Surrogate-model predictions for possibly hypothetical materials (not calculations):

We ran ML-r2SCAN meta-GGA on the (112) surface of Cs2Ga3Ag3Te5S4 (space group Cc) and found that its ionization potential is 4.71 eV.

We ran ML-r2SCAN meta-GGA on the (0001) face of CaSn(PO4)2 (space group P-3) and found that its ionization potential is 6.31 eV.

We ran ML-r2SCAN meta-GGA on the (100) surface of Cs2LiTlF6 (space group Fm-3m) and found that its ionization potential is 6.79 eV.

We ran ML-r2SCAN meta-GGA on the (001) face of Na3NCrO3 (space group Pmmm) and found that its ionization potential is 4.24 eV.

We ran ML-r2SCAN+rVV10 on the (-111) face of Y3Mg4SbAs2O15 (space group P-1) and found that its ionization potential is 5.79 eV.

When the (001) surface of CuP2O6 (space group P-1) is calculated with ML-r2SCAN+U+rVV10, the ionization potential is 8.43 eV.

We ran ML-r2SCAN meta-GGA on the (010) surface of CdV2O6 (space group Cmce) and found that its ionization potential is 8.55 eV.

We ran ML-r2SCAN+rVV10 on the (001) face of CNSOF5 (space group P-1) and found that its ionization potential is 8.60 eV.

When the (010) face of LiMn3F7 (space group Cmcm) is calculated with ML-r2SCAN+U, the ionization potential is 6.02 eV.

We ran ML-r2SCAN meta-GGA on the (01-15) face of ZrSn18Hg2Se9S31 (space group R3) and found that its ionization potential is 5.88 eV.

When the (1-10) face of CaZnIn2Ga2O8 (space group P-1) is calculated with ML-r2SCAN meta-GGA, the ionization potential is 6.02 eV.

When the (100) face of CsAuZrS3 (space group Pnma) is calculated with ML-r2SCAN meta-GGA, the ionization potential is 2.16 eV.

When the (100) surface of Li2GeO3 (space group Cmc21) is calculated with ML-r2SCAN meta-GGA, the ionization potential is 6.53 eV.

We ran ML-r2SCAN meta-GGA on the (001) face of CdPdCl4 (space group P2_1/c) and found that its ionization potential is 7.05 eV.

When the (123) surface of BiTaS4 (space group I41/a) is calculated with ML-r2SCAN meta-GGA, the ionization potential is 6.20 eV.

When the (110) surface of SrCa(O2)2 (space group P-1) is calculated with ML-r2SCAN meta-GGA, the ionization potential is 4.23 eV.

We ran ML-DFT (PBEsol) on the (10-10) face of Al6O3N4 (space group R32) and found that its ionization potential is 5.40 eV.

We ran ML-r2SCAN meta-GGA on the (21-30) face of K3ErSi2O7 (space group P6_3/mcm) (remark: 4f levels left out) and found that its ionization potential is 3.94 eV.

When the (102) face of MgGa2SnP4 (space group I-42m) is calculated with ML-r2SCAN meta-GGA, the ionization potential is 5.51 eV.

We ran ML-r2SCAN meta-GGA on the (110) face of ordered HfSn0.5Si0.5O4 (space group I-42m) and found that its ionization potential is 7.50 eV.

When the (10-17) face of K3LaAs2 (space group R-3m) is calculated with ML-r2SCAN meta-GGA, the ionization potential is 2.26 eV.

When the (100) surface of InSb (space group P42/mnm) is calculated with ML-r2SCAN+rVV10, the ionization potential is 4.86 eV.

We ran ML-r2SCAN meta-GGA on the (2-1-12) surface of Na2PbS2 (space group P-3) and found that its ionization potential is 4.32 eV.

We ran ML-r2SCAN+rVV10 on the (100) surface of Sr2CdSb2 (space group Ibam) and found that its ionization potential is 3.48 eV.

We ran ML-r2SCAN meta-GGA on the (01-12) face of CaHf8O17 (space group R3) and found that its ionization potential is 6.43 eV.

We ran ML-r2SCAN meta-GGA on the (100) surface of BiPaCl8 (space group Pnma) and found that its ionization potential is 8.15 eV.

When the (101) face of CsGaSeCl2 (space group Pnma) is calculated with ML-r2SCAN meta-GGA, the ionization potential is 5.72 eV.

When the (112) face of Ce3Ho2Sn3H2O14 (space group P-4m2) is calculated with ML-r2SCAN+rVV10 (remark: 4f levels left out), the ionization potential is 5.96 eV.

When the (120) face of TlGa4P5 (space group I-4) is calculated with ML-r2SCAN meta-GGA, the ionization potential is 5.44 eV.

We ran ML-r2SCAN meta-GGA on the (201) face of magnesium ditantalate (space group C2/m) and found that its ionization potential is 7.75 eV.

When the (-112) face of AsPH12C4O6 (space group P-1) is calculated with ML-r2SCAN meta-GGA, the ionization potential is 6.65 eV.

When the (100) face of HoPS (space group Pnma) is calculated with ML-r2SCAN meta-GGA (remark: 4f levels left out), the ionization potential is 4.82 eV.